Machine-learning estimates, not calculations

formula & functional & remark & work of separation [J/m²] \\
\hline
Fm-3m PbSe (111) with a Pnma HfSi (001) overlayer & ML-predicted r²SCAN+rVV10 & this method failed a lab check: work of separation & 0.96 \\
film of Pb (001) on N-ended tungsten carbide-type TaN (0001) & ML-predicted r²SCAN+rVV10 & this method has passed no lab check, and failed one on pairs that react & 1.55 \\
P4/mbm Ta$_3$B$_2$ (110) with an I4/mmm HfH$_2$ (101) overlayer & ML-predicted r²SCAN+rVV10 & - & 3.88 \\
P63/mcm Hf5Ge3(10-10) on P21/c La2Si2O7(011) & ML-predicted r²SCAN+rVV10 & this method failed a lab check: work of separation & 1.59 \\